Estimated by a model fitted to DFT

4H-SiC, Cl_i defect paired with the As-on-C substitution at nearest-neighbour distance
functional: estimated HSE06
binding energy associated with As_C(+1) + Cl_i(-1) → As_C–Cl_i(0): 0.55 eV

zinc-blende InP (F-43m), nearest-neighbor pair of a H interstitial and interstitial Be
functional: ML-HSE06
binding energy (positive if they attract) (Fermi level at mid-gap): 0.5 eV